Rough figures, taken from calculations and perturbed at random

zinc-blende BN, vacant B site next to an extra, interstitial H atom by approximate HSE06 => energy gain upon v_B(0) + H_i(+1) → v_B–H_i(+1) 3.87 eV
β-Ga2O3, nearest-neighbour configuration of substitutional N on the O site and C substituting for O by approximate HSE06 (remark: C_O–N_O(+4) may not be converged; the host may rearrange around C_O–N_O(+4)) => transition level above valence band (+4/+3) -0.16 eV
SiO2 (P3221), B migration by the interstitial mechanism, α-quartz, charge +3 by approximate r2SCAN => hopping barrier for long-range diffusion (along [0 0 1]) 0.79 eV
α-Al2O3, substitutional zirconium on the aluminum sublattice beside substitutional gallium on the aluminum sublattice by approximate HSE06 => binding energy in the neutral charge state 0.32 eV